ML estimates for materials that may not exist (not first-principles results).

tetragonal Ba3Tc2O7 in I4/mmm, missing O atom by ML-DFT-HSE06 (remark: further charges may be stable) -> transition level above valence band (0/-1) 2.5 eV
monoclinic ZnGeAsP in Cc, In-on-Zn substitution by ML-r2SCAN with HSE06 band edges (remark: further charges may be stable) -> transition level above valence band (0/-1) 1.7 eV
Cu3Ga3Te4Se2 in C2, N on Te's site by ML-DD-RSH-CAM (remark: further charges may be stable) -> transition level above valence band (0/-1) 0.0 eV
orthorhombic ordered Mg0.5Zn0.5Se in Pmn21, Co-on-Zn substitution by ML-r2SCAN+rVV10 with HSE06 band edges (remark: further charges may be stable) -> transition level above valence band (0/-1) 2.8 eV
orthorhombic CaAg2SiSe4 in I222, H interstitial defect by ML-DFT-HSE06 (remark: further charges may be stable) -> transition level above valence band (0/-1) 0.0 eV
trigonal SrMg2Bi2 in P-3m1, Hg-on-Sr substitution by ML-r2SCAN+rVV10 with HSE06 band edges (remark: further charges may be stable) -> transition level above valence band (0/-1) 0.7 eV
monoclinic Pr2(HPO3)3·H2O in P21/c, Mg-on-Pr substitution by ML-DD-RSH-CAM (remark: further charges may be stable; 4f levels left out) -> transition level above valence band (0/-1) 2.5 eV
rhombohedral Y2MoO4(TeO3)2 in R3, I-on-O substitution by ML-DFT-HSE06 (remark: further charges may be stable) -> transition level above valence band (0/-1) 3.4 eV
triclinic K2Sr2InSi4SbO15 in P-1, N-on-O substitution by ML-DFT-HSE06 (remark: further charges may be stable) -> transition level above valence band (0/-1) 2.5 eV
rhombohedral Sr3InAlO6 in R-3c, missing O atom by ML-r2SCAN with HSE06 band edges (remark: further charges may be stable) -> transition level above valence band (0/-1) 4.6 eV
trigonal magnesium niobate (MgNb2O6) in P-3, Fe-on-Nb substitution by ML-r2SCAN with HSE06 band edges (remark: further charges may be stable) -> transition level above valence band (0/-1) 2.1 eV
La4Si2O7Se3 in I41/amd, Co on La's site by ML-r2SCAN with HSE06 band edges (remark: further charges may be stable) -> transition level above valence band (0/-1) 0.5 eV